Estimates, from a fitted model

OK so P2CS has an ML-estimated elastic modulus E of 22.4 GPa.

OK so Ni2.97Mn0.012Fe0.288Si has an ML-estimated elastic modulus E of 239 GPa.